Machine-learning estimates, not calculations

Q: What does ML-predicted r2SCAN+rVV10 give for tetragonal Ti₃Ge(110) covered by orthorhombic Ag₃Sn(100)?
A: The W_sep is 2.23 J m⁻².

Q: What does ML-predicted r2SCAN+rVV10 give for trigonal Ta₂N(101̄0) covered by cubic HoTl(110)?
A: The W_sep is 3.09 J m⁻².

Q: What does ML-predicted r2SCAN+rVV10 give for cubic AgBr(100) covered by cubic MgAu(110) (remark: this method failed a lab check: work of separation)?
A: The W_sep is 0.97 J m⁻².

Task: estimate the ML-predicted r2SCAN+rVV10 result for orthorhombic V₆Si₅(010) covered by orthorhombic Ni₂Ge(100).
Answer: W_sep 3.83 J m⁻²

Q: What does ML-predicted r2SCAN+rVV10 give for cubic Ir(100) covered by hexagonal NbN(101̄2)?
A: The W_sep is 5.53 J m⁻².

Task: estimate the ML-predicted r2SCAN+rVV10 result for rhombohedral Ag₃AsS₃(112̄0) covered by hexagonal BN(0001).
Answer: W_sep 0.3 J m⁻²

Task: estimate the ML-predicted r2SCAN+rVV10 result for R32 Ni3Se2(01-12) on Pm-3m K3AuO(110) (remark: this method failed a lab check: work of separation).
Answer: W_sep 0.84 J m⁻²

Q: What does ML-predicted r2SCAN+rVV10 give for orthorhombic CaTiO₃(100) covered by cubic Al(110) (remark: this method failed a lab check: work of separation)?
A: The W_sep is 1.55 J m⁻².

Q: What does ML-predicted r2SCAN+rVV10 give for a film of NiAl(110) on Al-terminated aluminium diboride-structured AlB₂(0001) (remark: this method has passed no lab check, and failed one on pairs that react)?
A: The W_sep is 2.87 J m⁻².

Q: What does ML-predicted r2SCAN+rVV10 give for cubic Ta(100) covered by cubic YB₁₂(100)?
A: The W_sep is 5.51 J m⁻².

Q: What does ML-predicted r2SCAN+rVV10 give for tetragonal TaAs(001) covered by cubic Nb₃Ge(100)?
A: The W_sep is 4.31 J m⁻².

Task: estimate the ML-predicted r2SCAN+rVV10 result for orthorhombic Sc₂Se₃(001) covered by trigonal AgScSe₂(101̄0).
Answer: W_sep 0.42 J m⁻²

Q: What does ML-predicted r2SCAN+rVV10 give for cubic NdSb(100) covered by cubic LaS(100)?
A: The W_sep is 0.78 J m⁻².

Q: What does ML-predicted r2SCAN+rVV10 give for rhombohedral Y₆WO₁₂(101̄1) covered by rhombohedral PtCoO₂(0001) (remark: this method failed a lab check: work of separation)?
A: The W_sep is 2.41 J m⁻².

Q: What does ML-predicted r2SCAN+rVV10 give for orthorhombic ThS₂(001) covered by cubic Cu(100) (remark: this method failed a lab check: work of separation)?
A: The W_sep is 1.53 J m⁻².

Q: What does ML-predicted r2SCAN+rVV10 give for hexagonal MnBi(101̄0) covered by TiSi₂(010) [Cmcm]?
A: The W_sep is 1.75 J m⁻².

Q: What does ML-predicted r2SCAN+rVV10 give for Pm-3m LuMg(100) on Fm-3m LaS(100)?
A: The W_sep is 1.36 J m⁻².

Q: What does ML-predicted r2SCAN+rVV10 give for hexagonal Ho(101̄0) covered by orthorhombic IrSi(011)?
A: The W_sep is 4.05 J m⁻².

Task: estimate the ML-predicted r2SCAN+rVV10 result for a film of Re(0001) on M′-fergusonite-structured YTaO₄(010) (remark: this method failed a lab check: a work of adhesion's change between two substrates).
Answer: W_sep 0.83 J m⁻²

Q: What does ML-predicted r2SCAN+rVV10 give for orthorhombic Y₃TaO₇(010) covered by tetragonal Cu₂WS₄(001)?
A: The W_sep is 0.53 J m⁻².

Task: estimate the ML-predicted r2SCAN+rVV10 result for hexagonal Hf(0001) covered by hexagonal Zr₂InN(0001).
Answer: W_sep 4.15 J m⁻²

Task: estimate the ML-predicted r2SCAN+rVV10 result for rhombohedral TeO₃(011̄2) covered by tetragonal KAlF₄(001).
Answer: W_sep 0.27 J m⁻²

Q: What does ML-predicted r2SCAN+rVV10 give for cubic GaAs(110) covered by tetragonal Ti₅Se₄(100) (remark: this method failed a lab check: work of separation)?
A: The W_sep is 0.42 J m⁻².

Task: estimate the ML-predicted r2SCAN+rVV10 result for rhombohedral CuAlO₂(011̄2) covered by tetragonal Mg₂NF(001).
Answer: W_sep 1.37 J m⁻²